{"compound": "InGaP2", "space_group": "R3m", "system": "Pd on Ga's site", "method": "ML-r²SCAN with HSE06 band edges", "remark": "further charges may be stable", "transition level above valence band (+1/0) [eV]": 0.22}
{"compound": "Tl2Se3", "space_group": "P61", "system": "interstitial H", "method": "ML-r²SCAN with HSE06 band edges", "remark": "further charges may be stable", "transition level above valence band (+1/0) [eV]": 0.99}
{"compound": "Ga8As7P", "space_group": "F-43m", "system": "O on As's site", "method": "ML-r²SCAN with HSE06 band edges", "remark": "further charges may be stable", "transition level above valence band (+1/0) [eV]": 0.93}
{"compound": "Ba7Zr(BO3)6", "space_group": "R-3", "system": "holmium-on-barium substitution", "method": "ML-r²SCAN with HSE06 band edges", "remark": "further charges may be stable; 4f levels left out", "transition level above valence band (+1/0) [eV]": 4.64}
{"compound": "NaCl-type NaH", "system": "missing hydrogen atom", "method": "ML-r²SCAN+rVV10 with HSE06 band edges", "remark": "further charges may be stable", "transition level above valence band (+1/0) [eV]": 3.05}
{"compound": "WMoS4", "space_group": "Amm2", "system": "Re on W's site", "method": "ML-r²SCAN+rVV10 with HSE06 band edges", "remark": "further charges may be stable", "transition level above valence band (+1/0) [eV]": 1.15}
{"compound": "BaPdTeO6", "space_group": "P312", "system": "Br on O's site", "method": "ML-r²SCAN with HSE06 band edges", "remark": "further charges may be stable", "transition level above valence band (+1/0) [eV]": 1.99}
{"compound": "BaVO2(SeO3)F", "space_group": "Pbca", "system": "missing oxygen atom", "method": "ML-r²SCAN with HSE06 band edges", "remark": "further charges may be stable", "transition level above valence band (+1/0) [eV]": 2.50}
{"compound": "ScPSe3S", "space_group": "P-1", "system": "hafnium-on-scandium substitution", "method": "ML-r²SCAN+rVV10 with HSE06 band edges", "remark": "further charges may be stable", "transition level above valence band (+1/0) [eV]": 1.65}
{"compound": "Sc4TeO5", "space_group": "C2/m", "system": "F on Te's site", "method": "ML-r²SCAN with HSE06 band edges", "remark": "further charges may be stable", "transition level above valence band (+1/0) [eV]": 1.03}
{"compound": "PbTiO3", "space_group": "Pbcm", "system": "interstitial titanium", "method": "ML-r²SCAN with HSE06 band edges", "remark": "further charges may be stable", "transition level above valence band (+1/0) [eV]": 3.47}
{"compound": "SrLaAsSe", "space_group": "R3m", "system": "magnesium-on-lanthanum substitution", "method": "ML-r²SCAN+rVV10 with HSE06 band edges", "remark": "further charges may be stable", "transition level above valence band (+1/0) [eV]": 0.06}
{"compound": "NaHg2AlS4", "space_group": "I-42m", "system": "mercury-on-sodium antisite defect", "method": "ML-HSE06", "remark": "further charges may be stable", "transition level above valence band (+1/0) [eV]": 2.04}
{"compound": "ErAgW2O8", "space_group": "C2/m", "system": "fluorine-on-oxygen substitution", "method": "ML-HSE06", "remark": "further charges may be stable; 4f levels left out", "transition level above valence band (+1/0) [eV]": 3.19}
{"compound": "GaAl4P5", "space_group": "Imm2", "system": "phosphorus-on-gallium antisite defect", "method": "ML-DD-RSH-CAM", "remark": "further charges may be stable", "transition level above valence band (+1/0) [eV]": 1.64}
{"compound": "Sr2CaMoO6", "space_group": "P21/c", "system": "La on Ca's site", "method": "ML-r²SCAN with HSE06 band edges", "remark": "further charges may be stable", "transition level above valence band (+1/0) [eV]": 3.30}
{"compound": "Cs3RbHf2O6", "space_group": "Ama2", "system": "Rb on Cs's site", "method": "ML-HSE06", "remark": "further charges may be stable", "transition level above valence band (+1/0) [eV]": 0.72}
{"compound": "Mg2HgO3", "space_group": "R-3m", "system": "interstitial O", "method": "ML-r²SCAN with HSE06 band edges", "remark": "further charges may be stable", "transition level above valence band (+1/0) [eV]": 0.72}
{"compound": "La12YSc3O24", "space_group": "P-42m", "system": "missing oxygen atom", "method": "ML-HSE06", "remark": "further charges may be stable", "transition level above valence band (+1/0) [eV]": 4.26}
{"compound": "BeHg4S5", "space_group": "I-4", "system": "sulfur-on-mercury antisite defect", "method": "ML-HSE06", "remark": "further charges may be stable", "transition level above valence band (+1/0) [eV]": 0.53}
{"compound": "AgAlO2", "space_group": "Pna21", "system": "silicon-on-aluminum substitution", "method": "ML-DD-RSH-CAM", "remark": "further charges may be stable", "transition level above valence band (+1/0) [eV]": 3.70}
{"compound": "Ca3P6O6N8", "space_group": "P-3", "system": "missing oxygen atom", "method": "ML-DD-RSH-CAM", "remark": "further charges may be stable", "transition level above valence band (+1/0) [eV]": 2.00}
{"compound": "Sr2BiVO6", "space_group": "Cmc21", "system": "N on O's site", "method": "ML-HSE06", "remark": "further charges may be stable", "transition level above valence band (+1/0) [eV]": 0.60}
{"compound": "YGaF6", "space_group": "R-3", "system": "F vacancy", "method": "ML-DD-RSH-CAM", "remark": "further charges may be stable", "transition level above valence band (+1/0) [eV]": 8.97}
{"compound": "YScO3", "space_group": "Ibca", "system": "zirconium-on-scandium substitution", "method": "ML-DD-RSH-CAM", "remark": "further charges may be stable", "transition level above valence band (+1/0) [eV]": 5.92}
{"compound": "Ga4GeO8", "space_group": "C2/m", "system": "N on O's site", "method": "ML-r²SCAN with HSE06 band edges", "remark": "further charges may be stable", "transition level above valence band (+1/0) [eV]": 0.81}
{"compound": "CaB2C2", "space_group": "I4/mcm", "system": "N on C's site", "method": "ML-r²SCAN with HSE06 band edges", "remark": "further charges may be stable", "transition level above valence band (+1/0) [eV]": 0.95}
{"compound": "Sr2GaSiP", "space_group": "P21/m", "system": "yttrium-on-gallium substitution", "method": "ML-r²SCAN+rVV10 with HSE06 band edges", "remark": "further charges may be stable", "transition level above valence band (+1/0) [eV]": 0.15}
{"compound": "Al4CO4", "space_group": "Cmc21", "system": "arsenic-on-oxygen substitution", "method": "ML-HSE06", "remark": "further charges may be stable", "transition level above valence band (+1/0) [eV]": 1.87}
{"compound": "Sr3Ca2Hf2WN8", "space_group": "Pc", "system": "interstitial hafnium", "method": "ML-HSE06", "remark": "further charges may be stable", "transition level above valence band (+1/0) [eV]": 2.52}
{"compound": "MgCdSi2P4", "space_group": "I-4", "system": "oxygen-on-phosphorus substitution", "method": "ML-HSE06", "remark": "further charges may be stable", "transition level above valence band (+1/0) [eV]": 1.33}
{"compound": "CuAlTe2", "space_group": "I-42d", "system": "antimony-on-tellurium substitution", "method": "ML-r²SCAN with HSE06 band edges", "remark": "further charges may be stable", "transition level above valence band (+1/0) [eV]": 0.02}